{"formula": "Ag3Au5In", "sg": "C2/m", "case": "silver–gold anti-site defect pair, charge: 0", "xc": "ML-r²SCAN", "defect formation energy E_form of a closely spaced antisite pair [eV]": 0.0}
{"formula": "Rh(001) on MgO(110)", "xc": "ML-r2SCAN+rVV10 with HSE06 band edges", "E_c − E_F at the interface [eV]": 3.4}
{"formula": "Li2MgHf2N4", "sg": "P3m1", "case": "Fe on Mg's site", "xc": "ML-HSE06", "remark": "further charges may be stable", "ε(0/+) − E_v [eV]": 1.3}
{"formula": "Cs2ReI5Br", "sg": "I4mm", "xc": "ML-r2SCAN+rVV10", "m_e* [mₑ]": 1.8}
{"formula": "(110)-oriented Mn3Tc2Zn surface", "sg": "P4/mmm", "xc": "ML-r²SCAN", "surface energy per unit area [J/m^2]": 2.1}
{"formula": "a-SiO2/a-HfO2 (oxide layer: 50% Eu + 50% V)", "xc": "ML-r²SCAN", "remark": "a learned potential made the glass; this method failed a lab check; the HfO2 is largely crystalline", "Vth change [V]": -0.27}
{"formula": "Ag2GaAlO4", "sg": "P-3m1", "case": "F on O's site", "xc": "ML-HSE06", "remark": "further charges may be stable", "ε(0/+) − E_v [eV]": 2.4}
{"formula": "tetragonal ThOTe(001)/rhombohedral InSe(0001) interface", "xc": "ML-r2SCAN+rVV10", "remark": "this method failed a lab check", "work of separation per unit area [J/m^2]": 0.2}
{"formula": "GaPb on amorphous SiO2", "xc": "ML-r²SCAN", "remark": "a learned potential made the glass; this method failed a lab check", "effective work function (EWF) [eV]": 4.0}
{"formula": "amorphous SiO2/HfO2 with an oxide layer of 75% Sn and 25% Tc", "xc": "ML-r²SCAN", "remark": "a learned potential made the glass; this method failed a lab check; the HfO2 is largely crystalline", "Vth change [V]": -0.07}
{"formula": "(010)-oriented SrAuF6 surface", "sg": "C2/m", "xc": "ML-r2SCAN+U", "surface energy per unit area [J/m^2]": 0.2}
{"formula": "LaScO2Se", "sg": "P31", "xc": "ML-r²SCAN", "high-frequency dielectric constant ε_∞ (r2SCAN)": 5.7}
{"formula": "Ge/Si0.5Ge0.375Sn0.125 on In0.625Al0.375As(001)", "xc": "ML-HSE06 with spin–orbit coupling", "remark": "this method failed a lab check", "E_c(Si0.5Ge0.375Sn0.125) - E_c(Ge) [eV]": 0.0}
{"formula": "Mn4Al3Cr3Ga2", "sg": "P4/mmm", "xc": "ML-r²SCAN", "estimated energy band gap [eV]": 0.0}
{"formula": "Ti2CrGe6", "sg": "C222", "xc": "ML-r²SCAN", "Drude plasma energy ħΩ_p [eV]": 3.3}
{"formula": "W3Al", "sg": "Pm-3n", "case": "(110) surface", "xc": "ML-PBEsol", "surface energy per unit area [J/m^2]": 3.3}
{"formula": "LiPa2UO8", "sg": "F222", "xc": "ML-r²SCAN", "m_e* [mₑ]": 12}
{"formula": "glassy Si0.73Zr0.27O2", "xc": "ML-r2SCAN+rVV10", "remark": "a learned potential made the glass", "energy of formation [eV/atom]": -3.1}
{"formula": "NaLi3As4H6F18", "sg": "P1", "case": "(001) surface", "xc": "ML-r²SCAN", "surface energy per unit area [J/m^2]": 0.1}
{"formula": "Zr5Ge3 on GaP(100)", "xc": "ML-r2SCAN with HSE06 band edges", "remark": "this method failed a lab check", "E_c − E_F at the interface [eV]": 1.1}
{"formula": "Cd2Sn3Se7S", "sg": "P213", "xc": "ML-HSE06", "estimated energy band gap [eV]": 1.2}
{"formula": "ML PtSe2/Tl(0001)", "xc": "ML-r2SCAN+rVV10", "energy per unit area to separate the interface into unrelaxed slabs [J/m^2]": 0.6}
{"formula": "TaPd6Ge2", "sg": "P42/mnm", "xc": "ML-r²SCAN", "resistivity ρ at 300 K [μΩ·cm]": 52}
{"formula": "(3-1-21)-oriented LiBa6SrY3Te3 surface", "sg": "R3", "xc": "ML-r2SCAN+rVV10", "surface energy per unit area [J/m^2]": 0.5}